Machine-learning estimates, not calculations

Task: estimate the ML-predicted r2SCAN+rVV10 result for Nb2AlC (0001) (P6_3/mmc)/ZrMo2 (111) (Fd-3m).
Answer: work of separation 5.9 J/m²

Task: estimate the ML-predicted r2SCAN+rVV10 result for TaSb2 (10-1) (C2/m)/YPt2 (111) (Fd-3m).
Answer: work of separation 2.4 J/m²

Task: estimate the ML-predicted r2SCAN+rVV10 result for Ta2Si (101) covered by Pb (111) (remark: this method has passed no lab check, and failed one on pairs that react).
Answer: work of separation 1.9 J/m²

Task: estimate the ML-predicted r2SCAN+rVV10 result for Ta2N (0001) (P-31m)/BaAl2O4 (0001) (P6_322) (remark: this method failed a lab check: work of separation).
Answer: work of separation 2.7 J/m²

Q: What does ML-predicted r2SCAN+rVV10 give for TiH2 (101) (I4/mmm)/Nb2Se9 (010) (P-1) (remark: this method failed a lab check: work of separation)?
A: The work of separation is 1 J/m².

Task: estimate the ML-predicted r2SCAN+rVV10 result for Fddd TiSi2(010) on Pnma SrNbO3(010).
Answer: work of separation 1.9 J/m²

Q: What does ML-predicted r2SCAN+rVV10 give for Fd-3m YNi2(111) on R-3m Y2C(0001)?
A: The work of separation is 2.3 J/m².

Task: estimate the ML-predicted r2SCAN+rVV10 result for P6322 Ni3N(0001) on R-3m Pt2Te3(0001).
Answer: work of separation 2 J/m²

Task: estimate the ML-predicted r2SCAN+rVV10 result for ZrGe (001) (Pnma)/Hf5Ge3 (0001) (P6_3/mcm).
Answer: work of separation 3.2 J/m²

Task: estimate the ML-predicted r2SCAN+rVV10 result for V3S (110) (I-42m)/OsAl2 (001) (I4/mmm) (remark: this method failed a lab check: work of separation).
Answer: work of separation 3.3 J/m²

Q: What does ML-predicted r2SCAN+rVV10 give for Pd3Sn (111) (Pm-3m)/Fe3Al (100) (Fm-3m)?
A: The work of separation is 3.1 J/m².

Q: What does ML-predicted r2SCAN+rVV10 give for MoTe2 (001) (P2_1/m)/K2UO4 (001) (I4/mmm) (remark: this method failed a lab check: work of separation)?
A: The work of separation is 0.3 J/m².